formula & method & remark & result \\
\hline
Fm-3m PbS(100) with a F-43m ZnSe(110) overlayer & ML-r2SCAN+rVV10 with HSE06 band edges & - & barrier height for holes going from ZnSe to PbS -0.79 eV \\
Fm-3m BaO(100) with a P-3m1 Pr$_{2}$O$_{2}$Se(0001) overlayer & ML-r2SCAN+rVV10 with HSE06 band edges & 4f levels left out & barrier height for holes going from Pr$_{2}$O$_{2}$Se to BaO 0.96 eV \\
I4/mmm SrO$_{2}$(001) with a Pca2$_{1}$ HfO$_{2}$(100) overlayer & ML-r2SCAN+rVV10 with HSE06 band edges & - & barrier height for holes going from HfO$_{2}$ to SrO$_{2}$ -1.02 eV \\
Ibam SiS$_{2}$(010) with a F-43m HoAuSn(110) overlayer & ML-r2SCAN+rVV10 with HSE06 band edges & 4f levels left out & barrier height for holes going from HoAuSn to SiS$_{2}$ 3.07 eV \\